Machine-learning estimates, not calculations

Compound	Symmetry	Case	Theory	Remark	Result
SiC	-	Y on the C site paired with a C vacancy [+3], 4H	ML-predicted HSE06	-	energy barrier for diffusion (excluding formation) 4.91 eV
GeO2	P3121	0 state of interstitial Cr atoms, α-quartz	estimated HSE06	-	energy barrier for diffusion (excluding formation) 0.99 eV
diamond cubic Si	Fd-3m	In_Si-Cl_i complex	ML-predicted HSE06	-	binding energy evaluated at mid-gap 0.73 eV
monoclinic HfO2	-	one Na atom in an interstitial position with the Nb_Hf substitutional defect as its nearest neighbour	ML-estimated HSE06	shallow levels aren't counted	location of ε(+2/+1) above the valence band edge 3.49 eV
m-ZrO2	-	one As atom in place of a host Zr atom as a nearest neighbour of In at a site normally held by Zr	ML-HSE06	shallow levels aren't counted	(-2/-4) level measured from the valence band maximum 4.76 eV
zinc-blende BAs	-	P on B's site next to interstitial Cl	surrogate HSE06	shallow levels aren't counted	0/-1 charge-state transition energy above the VBM 1.56 eV
Hf0.5Zr0.5O2 in hafnia's polar orthorhombic form, with Hf and Zr in alternate (001) planes	-	vacancy on the Zr site beside a W_Hf substitution	ML-HSE06	shallow levels aren't counted	transition level for -2/-3 relative to the VBM 3.91 eV
wurtzite ZnO	P63mc	one Ni atom in an interstitial position immediately neighbouring the Na interstitial	ML-estimated HSE06	-	stabilization energy of the pair in Na_i(+1) + Ni_i(0) → Na_i–Ni_i(+1) 0.1 eV
fluorite CaF2	-	Hf interstitial with charge +4	estimated r2SCAN	-	energy barrier for diffusion (excluding formation) 2.86 eV
hexagonal La2O3	P-3m1	C atom occupying a La site next to a Lu_La substitution	estimated HSE06	-	binding energy, neutral complex from neutral partners 0.36 eV
bulk hexagonal BN	-	Nb in place of one B atom next to an extra, interstitial H atom	ML-predicted HSE06	shallow levels aren't counted	+3/+1 transition level relative to the CBM (downward) 5 eV
cubic Y2O3	-	N_O-Cu_i pair	surrogate HSE06	-	binding energy with pair and constituents neutral 3.46 eV
anatase TiO2	-	extra C atom between lattice sites in the first coordination shell of Ga at a site normally held by Ti	ML-HSE06	shallow levels aren't counted	transition level above valence band (+1/0) 3.51 eV
InGaZnO4	P2/m	interstitial Ta diffusion, ordered crystalline, charge +2	ML-predicted HSE06	-	diffusion barrier 1.13 eV
rhombohedral LaAlO3	-	Be_Al-O_Al pair	ML-HSE06	-	defect-pair binding energy for Be_Al(-1) + O_Al(0) → Be_Al–O_Al(-1) 0.25 eV
sapphire (Al2O3)	-	nearest-neighbor pair of a Cu interstitial and substitutional Mo on the Al sublattice	ML-predicted HSE06	-	pair binding energy (Mo_Al(0) + Cu_i(+1) → Mo_Al–Cu_i(+1)) 0.61 eV